At the ML-r²SCAN+rVV10 with HSE06 band edges level, the cubic ZnS(110)/Si(100) interface, coincidence cell 2 shows a conduction offset (film less substrate) of 0.6 eV. According to ML-r²SCAN, Ba2MnNbS6 [Fm-3m] has a Debye temperature of 323 K. At the ML-r²SCAN+rVV10 level, TiN(001)/YF3(010) shows a spacing of 2.2 Å. At the ML-r²SCAN level, titanium dioxide (0001) [P3221] (from the bulk band edges) shows an electron affinity of 5.2 eV.